Compound; Symmetry; Theory; Formation energy from the elements [eV per atom]
ScNi2Al; Fm-3m; ML-r2SCAN+rVV10; -0.61
Mg4VPt5; P4/mmm, #123; ML-DFT-r2SCAN; -0.82